| Compound | Theory | Remark | Formation energy [eV/atom] |
|---|---|---|---|
| melt-quenched amorphous Ni83Sc13B4 (at.%) | ML-r²SCAN | a learned potential made the glass | -0.12 |